Estimated by a model fitted to DFT

When Pa(110) on a MgGeN$_2$(010) substrate is calculated with estimated r²SCAN+rVV10 (remark: this method failed a lab check: work of separation), the work of interfacial separation is 3.4 J m-2. When Cu$_3$Au(111) bonded to AlF$_3$(11$\bar{2}$0) is calculated with estimated r²SCAN+rVV10 (remark: this method failed a lab check: a work of adhesion's change between two substrates), the work of separation (WoS) is 0.3 J m-2. We ran estimated r²SCAN+rVV10 on Fm-3m Cu(100) on Ibam SiS2(110) (remark: this method failed a lab check: work of separation) and found that its work of interfacial separation is 0.5 J m-2. We ran estimated r²SCAN+rVV10 on ScPt(111) on an Y$_5$Si$_3$(0001) substrate and found that its work of interfacial separation is 3.2 J m-2. We ran estimated r²SCAN+rVV10 on TaP(001) on a CuGaSe$_2$(110) substrate (remark: this method failed a lab check: work of separation) and found that its work of interfacial separation is 2.9 J m-2. When ScGe(010) on a SiO$_2$(100) [I$\bar{4}$2d] substrate is calculated with estimated r²SCAN+rVV10 (remark: this method failed a lab check: work of separation), the work of interfacial separation is 2.3 J m-2. When BP(110) on a BeO(10$\bar{1}$0) substrate is calculated with estimated r²SCAN+rVV10, the work of interfacial separation is 0.9 J m-2. We ran estimated r²SCAN+rVV10 on HfIr$_3$(110) on an YPt$_2$(110) substrate and found that its work of interfacial separation is 4.8 J m-2. We ran estimated r²SCAN+rVV10 on CdTe(100) on a BaAgP(10$\bar{1}$0) substrate and found that its work of interfacial separation is 0.8 J m-2. When Zr$_5$Te$_6$(11$\bar{2}$0) on a Rb$_2$SnCl$_6$(110) substrate is calculated with estimated r²SCAN+rVV10 (remark: this method failed a lab check: work of separation), the work of interfacial separation is 1.3 J m-2. When CuSe$_2$(001) on a PtSn$_2$(111) substrate is calculated with estimated r²SCAN+rVV10, the work of interfacial separation is 1.1 J m-2. When V$_2$AlC(0001) on a hexagonal CuAlO$_2$(11$\bar{2}$0) substrate is calculated with estimated r²SCAN+rVV10 (remark: this method failed a lab check: work of separation), the work of interfacial separation is 2.4 J m-2. When CoSn(10$\bar{1}$0) on a Ni$_3$P(101) substrate is calculated with estimated r²SCAN+rVV10, the work of interfacial separation is 3.1 J m-2. We ran estimated r²SCAN+rVV10 on W$_2$C(101) on a Pt$_2$Si$_3$(0001) substrate and found that its work of interfacial separation is 3.9 J m-2. We ran estimated r²SCAN+rVV10 on Pd$_3$S(001) on a LaMg$_2$(100) substrate and found that its work of interfacial separation is 3.5 J m-2. When Pn-3m SiC2N4(100) on Pnma SrCaSi(100) is calculated with estimated r²SCAN+rVV10, the work of interfacial separation is 1.6 J m-2. When Cu$_2$GeTe$_3$(101) on a TiSi$_2$(001) [Fddd] substrate is calculated with estimated r²SCAN+rVV10, the work of interfacial separation is 1.8 J m-2. When Mo(110) on a NiF$_2$(100) substrate is calculated with estimated r²SCAN+rVV10 (remark: this method failed a lab check: work of separation), the work of interfacial separation is 1.1 J m-2. When HoRh(110) on a LiI(110) substrate is calculated with estimated r²SCAN+rVV10 (remark: this method failed a lab check: work of separation), the work of interfacial separation is 0.8 J m-2. We ran estimated r²SCAN+rVV10 on CuSe$_2$(101) on a MnPt(001) substrate and found that its work of interfacial separation is 3 J m-2. We ran estimated r²SCAN+rVV10 on P-6m2 MoC(10-10) on I4/mmm Y2BiO2(103) and found that its work of interfacial separation is 1.6 J m-2. We ran estimated r²SCAN+rVV10 on Pm-3m YbPd(111) on P4/nmm HfSiS(001) and found that its work of interfacial separation is 1.6 J m-2. When Na(111) on an YRh$_2$(110) substrate is calculated with estimated r²SCAN+rVV10, the work of interfacial separation is 1.5 J m-2. When C2/m Ta2Te3(20-1) on I41/amd MoB(001) is calculated with estimated r²SCAN+rVV10, the work of interfacial separation is 1.1 J m-2.